Rough figures, taken from calculations and perturbed at random

{"formula": "baddeleyite-type hafnium oxide", "case": "(H_i + In_Hf) complex", "xc": "approximate DFT-HSE06", "(+/0) level relative to the valence band maximum [eV]": 0.52}
{"formula": "4H-SiC", "sg": "P63mc", "case": "Mg on Si's site next to a vacancy of C", "xc": "approximate DFT-HSE06", "(−/2−) level relative to the valence band maximum [eV]": 2.73}